# Properties predicted by machine learning for known or invented materials (not simulated directly)

Formula & Symmetry & Theory & Result \\
\hline
CaCu12Sb2Au5 & I4/mmm & ML-DFT (r2SCAN) & Im(ε) at 633 nm 14 \\
Ba9Ga5Au16 & P63/mmc & ML-DFT (r2SCAN) & αs (opaque sample) 44 % \\